The following values are all machine-learning estimates of the named functional's results, rather than calculations or measurements. Some random noise has been added.

Based on estimated r²SCAN, the relaxed separation work for an interface holding a sheet density of 9.7e14 Cr atoms per cm² between Ag(001) and Si-ended A15-structured V3Si(111) (remark: not checked against measurements) is estimated at 2.0 J m-2.
The entry for the Nb(110)/N-ended ε-Fe2N-structured Ta2N(-12-11) interface with 12.7 atoms/nm² of P (remark: this method has passed no lab check, and failed one on pairs that react) records the estimated r²SCAN+rVV10 work of separation after relaxation as 2.20 J m-2.
System: rutile-structured IrO2(110) covered first with O at a dose of 2.5e14 cm^-2 and then with Au(001) (remark: this method has passed no lab check, and failed one on pairs that react); functional: estimated r²SCAN+rVV10; work of separation after relaxation: 1.41 J m-2.
System: the Cu(111)-on-Sr-ended cubic perovskite-structured SrMoO3(001) interface carrying a sheet density of 1.0e15 B atoms per cm² (remark: not checked against measurements); functional: estimated r²SCAN; relaxed interfacial work of separation: 1.59 J m-2.
The estimated r²SCAN+rVV10 data give the work of separation (relaxed separated slabs minus the joined interface, per unit area, with the impurity on its preferred side) for Ir(111) on TiO2(101) (rutile type) with S at 3/4 monolayer coverage where the two meet (remark: this method failed a lab check: a work of adhesion's change between two substrates) as 0.4 J m-2.
Based on estimated r²SCAN+rVV10, the work of separation (relaxed, with the impurity staying on whichever surface gives the lower energy) for TiN(001) bonded to ilmenite-structured ZnTiO3(10-14) with 4.4 atoms/nm² of S in between (remark: this method failed a lab check: a work of adhesion's change between two substrates) is estimated at 0.51 J m-2.
Note on Pd(111) on tugarinovite-structured MoO2(-101) with 0.38 ML of F between them (remark: this method has passed no lab check, and failed one on pairs that react): relaxed adhesion energy (work per area to split the interface, minimized over which surface keeps the impurity) with estimated r²SCAN+rVV10 is 1.4 J m-2.
According to estimated r²SCAN, the relaxed interfacial work of separation for the Ir(111)/M′-fergusonite-structured YTaO4(010) interface with 0.15 ML of Ti (remark: not checked against measurements) equals 0.9 J m-2.
We consider the Al(001)/molybdenum disilicide-structured MoSi2(001) interface after the addition of C impurities at 1.3e15 cm⁻² (remark: not checked against measurements), for which the estimated r²SCAN film-substrate work of separation (including relaxation, with the impurity remaining on the surface where it is more stable) is about 1.0 J m-2.
Next is the Bi(0001)-on-Mo-ended rhombohedral MoB2-structured MoB2(0001) interface carrying 7.2 atoms/nm² of Zr (remark: this method has passed no lab check, and failed one on pairs that react), where estimated r²SCAN+rVV10 puts the work of adhesion (energy per area to part the interface into relaxed surfaces, leaving the impurity where the energy is lower) at about 2.73 J m-2.
When Ta-ended TaN(10-11) (tungsten carbide type) covered first with C at 2/3 monolayer coverage and then with CoAl(110) (remark: not checked against measurements) is treated with estimated r²SCAN, the work of separation (relaxed separated slabs minus the joined interface, per unit area, with the impurity on its preferred side) is 3.2 J m-2.
For Al3Sc(111)/rock salt-structured HfC(001) with 4.7 atoms of C per square nanometre between film and substrate (remark: this method has passed no lab check, and failed one on pairs that react), the relaxed adhesion energy (work per area to split the interface, minimized over which surface keeps the impurity) at the estimated r²SCAN+rVV10 level of theory is about 2.7 J m-2.
Checked the estimated r²SCAN work of adhesion (energy per area to part the interface into relaxed surfaces, leaving the impurity where the energy is lower) for the Zn(0001)/Ga2O3(100) (β-gallia type) stack with 1.0e15 B atoms per square centimetre between the layers (remark: not checked against measurements) and got 0.48 J m-2.
For rock salt-structured SrO(110) covered first with 2/3 ML of Cl and then with Ir(111) (remark: not checked against measurements), we find the estimated r²SCAN relaxed interfacial work of separation to be 0.8 J m-2.
